# Values estimated by a neural network for possibly hypothetical materials (not first-principles results)

CoPTe (Pca21), interstitial hydrogen by ML-HSE06 (remark: further charges may be stable) → transition level above valence band (+1/0) 0.8 eV
keutschite (Cu2AgAsS4), molybdenum-on-arsenic substitution by ML-HSE06 (remark: further charges may be stable) → transition level above valence band (+1/0) 0.6 eV